Machine-learning estimates for materials that may not exist:

ML-r2SCAN+rVV10 with HSE06 band edges predicts that TiN(100) (Fm-3m) on BaAu2P4(001) (Fddd) (remark: this method failed a lab check) has a Schottky barrier Φ_n of 0.43 eV.
ML-r2SCAN+rVV10 with HSE06 band edges predicts that LuMg(111) (Pm-3m) on RbCaF3(110) (Pm-3m) (remark: this method failed a lab check) has a Schottky barrier Φ_n of 1.24 eV.
ML-r2SCAN+rVV10 with HSE06 band edges predicts that Pt(110) (Fm-3m) on NdS2(100) (P21/c) (remark: this method failed a lab check; 4f levels left out) has a Schottky barrier Φ_n of -0.08 eV.
ML-r2SCAN+rVV10 with HSE06 band edges gives FeAl3Si2(001) (Pbcn) on BaSnF6(11-20) (R-3) (remark: this method failed a lab check) a Schottky barrier Φ_n of 0.50 eV.
ML-r2SCAN+rVV10 with HSE06 band edges predicts that Co2MnSi(211) (Fm-3m) on Hf2N2S(0001) (P-3m1), coincidence cell 2 (remark: this method failed a lab check) has a Schottky barrier Φ_n of 0.10 eV.
ML-r2SCAN+rVV10 with HSE06 band edges gives Au(100) (Fm-3m) on MgBe2N2(10-11) (P-3m1) (remark: this method failed a lab check) a Schottky barrier Φ_n of 4.19 eV.
ML-r2SCAN+rVV10 with HSE06 band edges predicts that Al(110) (Fm-3m) on CaO(100) (Fm-3m) (remark: this method failed a lab check) has a Schottky barrier Φ_n of 1.29 eV.
ML-r2SCAN+rVV10 with HSE06 band edges gives CoAl(110) (Pm-3m) on RuAs2(010) (Pnnm) (remark: this method failed a lab check) a Schottky barrier Φ_n of -0.05 eV.
ML-r2SCAN+rVV10 with HSE06 band edges predicts that TiSi(210) (Pnma) on ZrGeTe4(010) (Cmc21) (remark: this method failed a lab check) has a Schottky barrier Φ_n of 0.36 eV.
ML-r2SCAN+rVV10 with HSE06 band edges predicts that Ti5Si4(101) (P41212) on SrO(100) (Fm-3m) (remark: this method failed a lab check) has a Schottky barrier Φ_n of 0.80 eV.
ML-r2SCAN+rVV10 with HSE06 band edges predicts that Pd(100) (Fm-3m) on Bi2Te3(0001) (R-3m) (remark: this method failed a lab check) has a Schottky barrier Φ_n of -0.45 eV.
ML-r2SCAN+rVV10 with HSE06 band edges gives Ti3AlC2(0001) (P63/mmc) on CaCN2(01-12) (R-3m) (remark: this method failed a lab check) a Schottky barrier Φ_n of 1.33 eV.
ML-r2SCAN+rVV10 with HSE06 band edges predicts that Pd(111) (Fm-3m) on KCl(100) (Fm-3m) (remark: this method failed a lab check) has a Schottky barrier Φ_n of 2.87 eV.
ML-r2SCAN+rVV10 with HSE06 band edges predicts that Pd(100) (Fm-3m) on TiO2(100) (P42/mnm) (remark: this method failed a lab check) has a Schottky barrier Φ_n of 0.60 eV.
ML-r2SCAN+rVV10 with HSE06 band edges gives R-3m LiPb(11-20) on Pnma SrTa2O6(100) (remark: this method failed a lab check) a Schottky barrier Φ_n of 0.12 eV.
ML-r2SCAN+rVV10 with HSE06 band edges predicts that Pnma PtGe(011) on P-3m1 ZrSe2(0001) (remark: this method failed a lab check) has a Schottky barrier Φ_n of 0.15 eV.
ML-r2SCAN+rVV10 with HSE06 band edges gives R-3c LaCuO3(01-12) on P63/m Si3N4(10-10) (remark: this method failed a lab check) a Schottky barrier Φ_n of 4.45 eV.
ML-r2SCAN+rVV10 with HSE06 band edges predicts that Pd2Ge(10-10) (P-62m) on ScVO4(101) (I41/amd) (remark: this method failed a lab check) has a Schottky barrier Φ_n of 0.67 eV.
ML-r2SCAN+rVV10 with HSE06 band edges gives SrPd2(100) (Fd-3m) on ZnTiO3(0001) (R-3) (remark: this method failed a lab check) a Schottky barrier Φ_n of 0.72 eV.
ML-r2SCAN+rVV10 with HSE06 band edges predicts that V2C(010) (Pbcn) on GeS(100) (Pnma) (remark: this method failed a lab check) has a Schottky barrier Φ_n of 0.62 eV.
ML-r2SCAN+rVV10 with HSE06 band edges predicts that Pm-3m FeNi3(110) on P63mc ZnO(10-10) (remark: this method failed a lab check) has a Schottky barrier Φ_n of 0.15 eV.
ML-r2SCAN+rVV10 with HSE06 band edges gives Ru2Si(001) (Pnma) on RbLaO2(10-14) (R-3m), coincidence cell 2 (remark: this method failed a lab check) a Schottky barrier Φ_n of 1.86 eV.
ML-r2SCAN+rVV10 with HSE06 band edges predicts that Ag(100) (Fm-3m) on Si2N2O(010) (Cmc21) (remark: this method failed a lab check) has a Schottky barrier Φ_n of 4.37 eV.
ML-r2SCAN+rVV10 with HSE06 band edges predicts that CuAu3(110) (Pm-3m) on Ge(100) (Fd-3m) (remark: this method failed a lab check) has a Schottky barrier Φ_n of 0.65 eV.